Q: What does ML-r²SCAN give for amorphous SiO2/HfO2 with an oxide layer of 50% Ga and 50% Sc, at 10.9×10¹⁴ cations/cm² (remark: a learned potential made the glass; this method failed a lab check; the HfO2 is largely crystalline)?
A: The ΔVt is -0.034 V.